Surrogate-model predictions

Compound; Space group; System; Functional; Result
α-Al2O3; R-3c; Cu on Al's site next to Fe on Al's site; ML-predicted hybrid DFT (HSE06); complex binding energy for E_F at midgap (energy cost of separating the pair) 0.36 eV
beta-Ga2O3; C2/m; In on Ga's site next to Li on Ga's site; surrogate hybrid DFT (HSE06); complex binding energy for neutral defects (energy cost of separating the pair) 0.08 eV
wurtzite ZnO; P63mc; Ba on Zn's site next to Sr on Zn's site; ML-predicted hybrid DFT (HSE06); complex binding energy for neutral defects (energy cost of separating the pair) 0.02 eV
zinc-blende GaAs; F-43m; Hf on Ga's site next to interstitial Fe; ML-predicted hybrid DFT (HSE06); complex binding energy for neutral defects (energy cost of separating the pair) 0.16 eV
monoclinic HfO₂; -; copper at an interstitial site neighboring substitutional lithium on the hafnium site; surrogate hybrid DFT (HSE06); complex binding energy for (Li_Hf–Cuᵢ)′ from Li_Hf′′′ + Cuᵢ•• (energy cost of separating the pair) 2.9 eV
cubic ZnTe; F4̄3m; substitutional strontium on the zinc site neighboring substitutional beryllium on the zinc site; estimated hybrid DFT (HSE06); complex binding energy for E_F at the VBM (energy cost of separating the pair) 0.23 eV
2H-WSe₂; -; selenium-on-tungsten antisite neighboring substitutional barium on the tungsten site; estimated hybrid DFT (HSE06); complex binding energy for neutral defects (energy cost of separating the pair) 1.06 eV
HfZrO4; Pc; Si on Hf's site next to Zn on Zr's site, an ordered alloy; ML-estimated hybrid DFT (HSE06); complex binding energy for (Si_Hf–Zn_Zr)′′ from Si_Hf× + Zn_Zr′′ (energy cost of separating the pair) 0.62 eV
zincblende SiGe; F4̄3m; substitutional scandium on the germanium site neighboring substitutional phosphorus on the germanium site, an ordered alloy; estimated hybrid DFT (HSE06); complex binding energy for (P_Ge–Sc_Ge)× from P_Ge• + Sc_Ge′ (energy cost of separating the pair) 0.46 eV
HfSiO4; I41/amd; C on O's site next to S on O's site; estimated hybrid DFT (HSE06); complex binding energy for (C_O–S_O)•••• from C_O•••• + S_O× (energy cost of separating the pair) 1.81 eV
zincblende GaP; -; substitutional germanium on the gallium site neighboring substitutional silver on the gallium site; ML-hybrid DFT (HSE06); complex binding energy for (Ag_Ga–Ge_Ga)× from Ag_Ga′ + Ge_Ga• (energy cost of separating the pair) 0.44 eV
cuprite (Cu₂O); -; iron at an interstitial site neighboring a vacant oxygen site; ML-hybrid DFT (HSE06); complex binding energy for (Vac_O–Feᵢ)• from Vac_O× + Feᵢ• (energy cost of separating the pair) 0.43 eV
bixbyite Sc₂O₃; -; potassium at an interstitial site neighboring chlorine at an interstitial site; estimated hybrid DFT (HSE06); complex binding energy for neutral defects (energy cost of separating the pair) 2.22 eV
diamond (C); -; chlorine at an interstitial site neighboring boron on a lattice site; estimated hybrid DFT (HSE06); complex binding energy for E_F at the VBM (energy cost of separating the pair) 2.04 eV
4H-SiC; -; nitrogen at an interstitial site neighboring substitutional chlorine on the silicon site; estimated hybrid DFT (HSE06); complex binding energy for (Cl_Si–Nᵢ)× from Cl_Si• + Nᵢ′ (energy cost of separating the pair) 2.6 eV
hexagonal La2O3; P-3m1; Be on La's site next to Te on O's site; ML-predicted hybrid DFT (HSE06); complex binding energy for (Be_La–Te_O)••••••• from Be_La• + Te_O•••••• (energy cost of separating the pair) 3.01 eV
monoclinic ZrO₂; -; substitutional iron on the zirconium site neighboring substitutional aluminum on the zirconium site; ML-predicted hybrid DFT (HSE06); complex binding energy for (Al_Zr–Fe_Zr)•• from Al_Zr• + Fe_Zr• (energy cost of separating the pair) 0.36 eV
c-Si; -; potassium at an interstitial site neighboring germanium on a lattice site; estimated hybrid DFT (HSE06); complex binding energy for E_F at midgap (energy cost of separating the pair) 0.05 eV
wurtzite GaN; P6₃mc; vanadium at an interstitial site neighboring hydrogen at an interstitial site; ML-estimated hybrid DFT (HSE06); complex binding energy for (Hᵢ–vanadiumᵢ)• from Hᵢ• + vanadiumᵢ× (energy cost of separating the pair) 1.55 eV
h-BN; P6₃/mmc; substitutional scandium on the boron site neighboring a boron-on-nitrogen antisite; ML-hybrid DFT (HSE06); complex binding energy for E_F at the VBM (energy cost of separating the pair) 3.12 eV
diamond-cubic Ge; Fd3̄m; gallium on a lattice site neighboring beryllium on a lattice site; estimated hybrid DFT (HSE06); complex binding energy for neutral defects (energy cost of separating the pair) -0.23 eV
zincblende AlAs; F4̄3m; substitutional lutetium on the aluminum site neighboring an aluminum-on-arsenic antisite; ML-estimated hybrid DFT (HSE06); complex binding energy for (Al_As–Lu_Al)× from Al_As× + Lu_Al× (energy cost of separating the pair) 0.41 eV
2H-MoS₂; -; carbon at an interstitial site neighboring substitutional fluorine on the sulfur site; estimated hybrid DFT (HSE06); complex binding energy for (F_S–Cᵢ)′ from F_S× + Cᵢ′ (energy cost of separating the pair) 1.76 eV
rutile TiO₂; -; substitutional nickel on the titanium site neighboring substitutional gallium on the oxygen site; surrogate hybrid DFT (HSE06); complex binding energy for (Ga_O–Ni_Ti)′′ from Ga_O× + Ni_Ti′′ (energy cost of separating the pair) 0.67 eV
alpha-quartz SiO₂; -; substitutional zirconium on the silicon site neighboring substitutional scandium on the silicon site; estimated hybrid DFT (HSE06); complex binding energy for (Sc_Si–Zr_Si)′ from Sc_Si′ + Zr_Si× (energy cost of separating the pair) -0.18 eV
alpha-quartz GeO₂; -; cobalt at an interstitial site neighboring substitutional lanthanum on the germanium site; ML-estimated hybrid DFT (HSE06); complex binding energy for E_F at the CBM (energy cost of separating the pair) 0.52 eV
wurtzite AlN; -; substitutional yttrium on the aluminum site neighboring substitutional sulfur on the nitrogen site; ML-predicted hybrid DFT (HSE06); complex binding energy for neutral defects (energy cost of separating the pair) 0.17 eV
tungstenite (WS₂); P6₃/mmc; substitutional selenium on the sulfur site neighboring substitutional fluorine on the sulfur site; surrogate hybrid DFT (HSE06); complex binding energy for E_F at the CBM (energy cost of separating the pair) 0.17 eV
zinc-blende ZnS; F-43m; Ag on Zn's site next to Ga on Zn's site; estimated hybrid DFT (HSE06); complex binding energy for E_F at the VBM (energy cost of separating the pair) 0.15 eV
alpha-SnO; P4/nmm; cobalt at an interstitial site neighboring substitutional phosphorus on the tin site; ML-estimated hybrid DFT (HSE06); complex binding energy for neutral defects (energy cost of separating the pair) 1.01 eV
zircon (ZrSiO₄); -; substitutional nickel on the zirconium site neighboring substitutional nitrogen on the oxygen site; ML-estimated hybrid DFT (HSE06); complex binding energy for (N_O–Ni_Zr)× from N_O× + Ni_Zr× (energy cost of separating the pair) 2.05 eV
wurtzite BeO; P63mc; Na on Be's site next to Zr on Be's site; surrogate hybrid DFT (HSE06); complex binding energy for neutral defects (energy cost of separating the pair) 6.21 eV